Estimated by a model fitted to DFT

At the surrogate r2SCAN+rVV10 level, Fm-3m Ir(100) on Im-3m Ta(111) shows a work of interfacial separation of 6.22 J m⁻². At the surrogate r2SCAN+rVV10 level, rhombohedral Pt2Te3(0001) on hexagonal TaB2(0001) shows a work of interfacial separation of 1.95 J m⁻². According to surrogate r2SCAN+rVV10, cubic LuIr2(110) on cubic TmIn3(110) has a work of interfacial separation of 3.43 J m⁻². According to surrogate r2SCAN+rVV10, cubic HfRu(111) on orthorhombic W2C(010) has a work of interfacial separation of 5.03 J m⁻². At the surrogate r2SCAN+rVV10 level, orthorhombic HfSi2(010) on orthorhombic PtF4(010) (remark: this method failed a lab check: work of separation) shows a work of interfacial separation of 5.28 J m⁻². At the surrogate r2SCAN+rVV10 level, cubic CdTe(110) on rhombohedral SrCN2(01-12) shows a work of interfacial separation of 0.36 J m⁻². At the surrogate r2SCAN+rVV10 level, tetragonal Nb4N5(001) on cubic PaIr3(111) shows a work of interfacial separation of 2.74 J m⁻². At the surrogate r2SCAN+rVV10 level, Cmc21 Cs2Se3(110) on R-3m KDyS2(0001) shows a work of interfacial separation of 0.4 J m⁻². According to surrogate r2SCAN+rVV10, cubic Ta(100) on rhombohedral TlSbTe2(11-20) (remark: this method failed a lab check: work of separation) has a work of interfacial separation of 2.74 J m⁻². At the surrogate r2SCAN+rVV10 level, TiSi2(001) [Cmcm] on cubic NaH(100) (remark: this method failed a lab check: work of separation) shows a work of interfacial separation of 0.78 J m⁻². At the surrogate r2SCAN+rVV10 level, hexagonal Mg(0001) on rhombohedral Ba3Nb2O8(0001) (remark: this method failed a lab check: work of separation) shows a work of interfacial separation of 0.48 J m⁻². At the surrogate r2SCAN+rVV10 level, cubic Co2MnSn(100) on TaN(10-10) [P-6m2] shows a work of interfacial separation of 3.7 J m⁻². According to surrogate r2SCAN+rVV10, orthorhombic Cr3C2(001) on TaN(10-11) [P-62m] has a work of interfacial separation of 4.11 J m⁻². At the surrogate r2SCAN+rVV10 level, orthorhombic W2C(010) on cubic LaRh2(111) shows a work of interfacial separation of 3.75 J m⁻². At the surrogate r2SCAN+rVV10 level, cubic SnF3(110) on HfO2(010) [Pbca] shows a work of interfacial separation of 1.45 J m⁻². According to surrogate r2SCAN+rVV10, Pm-3m ZrRu(110) on P-6m2 TaN(11-20) has a work of interfacial separation of 3.87 J m⁻². According to surrogate r2SCAN+rVV10, cubic Nb3Sn(110) on tetragonal AlInAs2(100) [zincblende (110)] (remark: this method failed a lab check: work of separation) has a work of interfacial separation of 2.62 J m⁻². According to surrogate r2SCAN+rVV10, hexagonal Hf3Al3C5(0001) on cubic GaN(111)A (remark: this method failed a lab check: work of separation) has a work of interfacial separation of 3.43 J m⁻². According to surrogate r2SCAN+rVV10, Ca(111) deposited on ZrSi2(001) (remark: this method has passed no lab check, and failed one on pairs that react) has a work of separation (WoS) of 1.9 J m⁻². At the surrogate r2SCAN+rVV10 level, hexagonal Ni3N(10-11) on rhombohedral Fe2O3(0001) (remark: this method failed a lab check: work of separation) shows a work of interfacial separation of 2.53 J m⁻². According to surrogate r2SCAN+rVV10, R-3c Al2O3(01-12) on Pmc21 AlGaN2(010) [wurtzite (10-10)] has a work of interfacial separation of 1.3 J m⁻². At the surrogate r2SCAN+rVV10 level, Pm-3m YAg(110) on I41/amd Mo2N(101) shows a work of interfacial separation of 3.16 J m⁻². At the surrogate r2SCAN+rVV10 level, orthorhombic ZrGe2(021) on orthorhombic Pd3B(001) shows a work of interfacial separation of 2.47 J m⁻². At the surrogate r2SCAN+rVV10 level, tetragonal PtS(101) on orthorhombic Sr3SiO(001) shows a work of interfacial separation of 1.87 J m⁻².